# Learned estimates of DFT results (not calculations)

At the ML-HSE06 level, the (001) surface of SrSi2 (space group Pnma) (from the bulk band edges) shows an ionization potential of 3.41 eV.